Output of a DFT surrogate for possibly hypothetical materials (not calculations)

We ran ML-r²SCAN shifted to the HSE06 gap on Ba14NaPbCl4F28 (space group I4/mcm) and found that its refractive index along the c axis at 589 nm is 1.6.
When rhombohedral CaNi<sub>2</sub>NbO<sub>6</sub> (space group No. 146) is calculated with ML-r²SCAN+U shifted to the HSE06 gap, the refractive index along the c axis at 589 nm is 2.6.